Approximate values from a learned model for real and hypothetical materials

[ML-r2SCAN+rVV10 shifted to the HSE06 gap] orthorhombic BaY2Te4 [Pnma]: index of refraction for c-polarized light (589 nm) = 3.14
[ML-r2SCAN+rVV10 shifted to the HSE06 gap] tetragonal Cr2Te3Se4S6 [I-42m]: index of refraction for c-polarized light (589 nm) = 3.59
[ML-r2SCAN+rVV10 shifted to the HSE06 gap] tetragonal Rb2K2OF2 [I4/mmm]: index of refraction for c-polarized light (589 nm) = 1.62
[ML-r2SCAN+U shifted to the HSE06 gap] triclinic CsVW2O8 [P1]: index of refraction for c-polarized light (589 nm) = 2.01
[ML-r2SCAN+rVV10 shifted to the HSE06 gap] rhombohedral TlBiCu2I6 [R-3]: index of refraction for c-polarized light (589 nm) = 2.62
[ML-r2SCAN shifted to the HSE06 gap+SOC] BiCaClO6 [P312]: index of refraction for c-polarized light (589 nm) = 2.06
[ML-r2SCAN shifted to the HSE06 gap] tetragonal europium arsenate [I41/amd]: index of refraction for c-polarized light (589 nm) = 1.90
[ML-r2SCAN shifted to the HSE06 gap] trigonal CsTlGeF6 [P312]: index of refraction for c-polarized light (589 nm) = 1.50
[ML-r2SCAN shifted to the HSE06 gap] Ba2Pb2Mg2TaO8Cl [P4/mmm]: index of refraction for c-polarized light (589 nm) = 2.18
[ML-r2SCAN shifted to the HSE06 gap] rhombohedral Ca3Cd3Si2Te3Se6 [R-3m]: index of refraction for c-polarized light (589 nm) = 2.88
[ML-r2SCAN+rVV10 shifted to the HSE06 gap] triclinic CaLaCuSe2S [P1]: index of refraction for c-polarized light (589 nm) = 2.88
[ML-r2SCAN+rVV10 shifted to the HSE06 gap] orthorhombic TlErP2S6 [Fdd2]: index of refraction for c-polarized light (589 nm) = 2.47
[ML-r2SCAN+U shifted to the HSE06 gap] tetragonal Cs2La2Ti3O10 [I4/mmm]: index of refraction for c-polarized light (589 nm) = 2.17
[ML-r2SCAN+rVV10 shifted to the HSE06 gap] tetragonal Ca3ZrS5 [I4/mcm]: index of refraction for c-polarized light (589 nm) = 2.68
[ML-r2SCAN shifted to the HSE06 gap+SOC] Bi2S2ICl [P3m1]: index of refraction for c-polarized light (589 nm) = 3.19
[ML-r2SCAN+U shifted to the HSE06 gap] monoclinic AgVTeO6 [Cc]: index of refraction for c-polarized light (589 nm) = 2.70